Properties predicted by machine learning

compound & space group & system & theory & total magnetic moment difference (cell with one vacancy minus perfect cell) [μB] \\
\hline
Y8P3Se4 & C2/m, monoclinic & neutral Se monovacancy (V(Se)) & ML-r2SCAN & 0.001 \\
Zr3MnC6 & Cmc2_1, orthorhombic & neutral C monovacancy (V(C)) & ML-r2SCAN & 0.327 \\
Sc3Ni6Ag5 & Immm, orthorhombic & neutral Ni monovacancy (V(Ni)) & ML-r2SCAN & 0.005 \\
Ba4Bi2Te2Se5 & P4/mbm, tetragonal & neutral Se monovacancy (V(Se)) & ML-r²SCAN+rVV10 & 0.000 \\
Al20Cu2Ni3Hg5Ir10 & P31m, trigonal & neutral Hg monovacancy (V(Hg)) & ML-r2SCAN & -0.001 \\
ordered Cd0.5Hg0.5Se & I-42d, tetragonal & neutral Cd monovacancy (V(Cd)) & ML-r2SCAN & 0.002 \\
La2NiLiO6 & P2_1/c, monoclinic & neutral O monovacancy (V(O)) & ML-r2SCAN & 1.686 \\
SrSiO3 & R3c, rhombohedral & neutral O monovacancy (V(O)) & ML-r2SCAN & 0.003 \\
Tl3GeAs3 & P-1, triclinic & neutral Tl monovacancy (V(Tl)) & ML-r²SCAN+rVV10 & 0.000 \\
GeSe & Pmna, orthorhombic & neutral Se monovacancy (V(Se)) & ML-r2SCAN & 0.001 \\
CoMn3 & Pm-3m, cubic & neutral Mn monovacancy (V(Mn)) & ML-r2SCAN & -0.567 \\
Sc2Ge2O7 & C2/m & neutral O vacancy & ML-HSE06 & 0.002 \\